| formula | method | remark | result |
|---|---|---|---|
| amorphous SiO2/HfO2 with an oxide layer of 75% Po and 25% In | ML-r2SCAN | a learned potential made the glass; this method failed a lab check; the HfO2 is largely crystalline | threshold-voltage change (ΔVTH) -0.718 V |
| InSe(0001) (P63/mmc)/SiO2(01-11) (P3221) interface | ML-r2SCAN+rVV10 with HSE06 band edges | - | hole barrier from InSe into SiO2 3.63 eV |